Rough figures, taken from calculations and perturbed at random.

The approximate r²SCAN functional places the segregation energy at the most favourable site for Zr solute in Ir at 750 K at -1.00 eV.
The predicted segregation energy at the most favourable site for Na solute in Al at 400 K, using approximate r²SCAN, is -0.71 eV.
Estimated segregation energy at the most favourable site for Sn solute in hcp Co at 700 K (approximate r²SCAN): about -0.60 eV.
For F solute in Al at 800 K, we find the approximate r²SCAN segregation energy at the most favourable site to be about -0.71 eV.
When Cu solute in Mo at 400 K is treated with approximate r²SCAN, the segregation energy at the most favourable site is -1.29 eV.
As for Zr in Al at 450 K, the segregation energy at the most favourable site with approximate r²SCAN comes out at -0.54 eV.
As for As solute in W at 550 K, the segregation energy at the most favourable site with approximate r²SCAN comes out at -2.2 eV.
The approximate r²SCAN value of the segregation energy at the most favourable site for Zr solute in Ru at 850 K is about -0.9 eV.
For Na in hcp Co at 600 K, we find the approximate r²SCAN segregation energy at the most favourable site to be -0.57 eV.
According to approximate r²SCAN, the segregation energy at the most favourable site for Ge in Cu at 750 K equals -0.31 eV.
Within approximate r²SCAN, the segregation energy at the most favourable site for Ga in Ti at 750 K comes to about -0.30 eV.
For Tc solute in hcp Co at 400 K, we find the approximate r²SCAN segregation energy at the most favourable site to be about -0.3 eV.
[approximate r²SCAN] The segregation energy at the most favourable site for Ir solute in Ag at 550 K is -0.07 eV.
The approximate r²SCAN value of the segregation energy at the most favourable site for La in hcp Co at 500 K is about -0.71 eV.
System: C in Co at 750 K; functional: approximate r²SCAN; segregation energy at the most favourable site: -1.3 eV.
Approximate r²SCAN puts the segregation energy at the most favourable site for Sn solute in Ni at 400 K at about -1.10 eV.
